Estimated by a model fitted to DFT

1. Fm-3m SrCl2(111) on P-3m1 SnS2(0001): surrogate r2SCAN+rVV10 separation work 0.17 J/m²